| formula | theory | valence offset (film less substrate) [eV] |
|---|---|---|
| Mg<sub>2</sub>Ge(110) [Fm-3m]/SrMoO<sub>4</sub>(001) [I4<sub>1</sub>/a] interface | ML-r2SCAN+rVV10 with HSE06 band edges | 4.73 |
| Bi<sub>2</sub>S<sub>3</sub>(100) [Pnma]/In<sub>2</sub>Ge<sub>2</sub>O<sub>7</sub>(111) [C2/m] interface | ML-r2SCAN+rVV10 with HSE06 band edges | 1.89 |
| Fm-3m SrF2(110) on P63/mmc InSe(0001) | ML-r2SCAN+rVV10 with HSE06 band edges | -3.02 |
| CaSc<sub>2</sub>O<sub>4</sub>(001) [Pnma]/SiB<sub>3</sub>(110) [Imma] interface | ML-r2SCAN+rVV10 with HSE06 band edges | -2.98 |
| Na<sub>3</sub>OCl(110) [Pm-3m]/Bi<sub>12</sub>SiO<sub>20</sub>(110) [I23] interface | ML-r2SCAN+rVV10 with HSE06 band edges | 0.35 |
| P3121 AlPO4(10-10) on R-3m MgB9N(0001) | ML-r2SCAN+rVV10 with HSE06 band edges | -5.25 |
| BaMg<sub>2</sub>P<sub>2</sub>(0001) [P-3m1]/Ba<sub>2</sub>MgWO<sub>6</sub>(110) [Fm-3m] interface | ML-r2SCAN+rVV10 with HSE06 band edges | 3.21 |
| P21/m In6S7(001) on F-43m ZnTe(110) | ML-r2SCAN+rVV10 with HSE06 band edges | -0.05 |
| Ge(100) [Fd-3m]/BaSnO<sub>3</sub>(110) [Pm-3m] interface, lattice match 3 | ML-r2SCAN+rVV10 with HSE06 band edges | 3.15 |
| Fm-3m Na2O(111) on R-3m AgScO2(0001) | ML-r2SCAN+rVV10 with HSE06 band edges | -0.26 |
| Fd-3m Si(111) on P63mc CdS(10-10) | ML-r2SCAN+rVV10 with HSE06 band edges | 1.42 |
| CdSnP<sub>2</sub>(101) [I-42d]/CuCrO<sub>2</sub>(1-102) [R-3m] interface, lattice match 2 | ML-r2SCAN+rVV10 with HSE06 band edges | 0.71 |
| BaAu<sub>2</sub>P<sub>4</sub>(001) [Fddd]/LaInO<sub>3</sub>(110) [Pnma] interface | ML-r2SCAN+rVV10 with HSE06 band edges | 2.53 |
| SrIn<sub>2</sub>O<sub>4</sub>(001) [Pnma]/BeF<sub>2</sub>(110) [P4<sub>2</sub>/mnm] interface | ML-r2SCAN+rVV10 with HSE06 band edges | 3.39 |
| Al<sub>5</sub>C<sub>3</sub>N(0001) [P6<sub>3</sub>/mmc]/AlGaAs<sub>2</sub>(100) [P-4m2] [zincblende (110)] interface, lattice match 4 | ML-r2SCAN+rVV10 with HSE06 band edges | -0.36 |
| CdS(10-10) [P6<sub>3</sub>mc]/ZrOS(100) [P2<sub>1</sub>3] interface | ML-r2SCAN+rVV10 with HSE06 band edges | 0.21 |